These calculated values have been blurred a little, so none is exact

## β-Ga2O3 (space group C2/m), Ge on Ga's site next to Si on Ga's site
approximate HSE06 results
pairing energy (neutral defects, energy released on pairing): -0.3 eV